# Learned estimates of DFT results for real and hypothetical materials

[ML-r2SCAN on a learned potential's paths] Zr6Sc9Ag20Ge10 (space group P-62m), Ge migration by the vacancy mechanism, path: the easiest: barrier height for migration = 1.69 eV
[ML-r2SCAN on a learned potential's paths] tetragonal Ru2B (space group No. 140), Ru vacancy migration, path: the easiest: barrier height for migration = 2.29 eV
[ML-r2SCAN on a learned potential's paths] cubic V3Sc (space group No. 223), vanadium vacancy migration, path: the easiest: barrier height for migration = 0.42 eV
[ML-r2SCAN on a learned potential's paths] rhombohedral CuAlO2 (space group No. 166), Cu vacancy migration, ion charge: 1, path: the easiest: barrier height for migration = 1.06 eV